compound, space group, case, functional, isotopically pure lattice thermal conductivity [W/(m K)]
Na15La2ScO12, P21/c, at 300 K, ML-r2SCAN, 2.04
monoclinic AlAsSe, Pm, at 300 K, ML-r²SCAN+rVV10, 11.1